Surrogate-model predictions

{"compound": "α-Al₂O₃", "space_group": "#167", "system": "(K_Al + S_O) complex", "method": "ML-predicted HSE06", "remark": "shallow levels aren't counted", "ε(-1/-2) − Ev [eV]": 3.06}
{"compound": "ordered Hf₀.₅Zr₀.₅O₂", "space_group": "#7", "system": "(Te_O + V_O) complex, an ordered alloy", "method": "ML-HSE06", "remark": "shallow levels aren't counted", "ε(+6/+4) − Ev [eV]": 0.9}
{"compound": "rock-salt MgO", "system": "(As_O + C_O) complex", "method": "ML-predicted HSE06", "remark": "shallow levels aren't counted", "ε(-1/-2) − Ev [eV]": 4.93}
{"compound": "zinc-blende SiC", "system": "(Mg_Si + Sb_C) complex", "method": "surrogate HSE06", "remark": "shallow levels aren't counted", "ε(+1/0) − Ev [eV]": 0.76}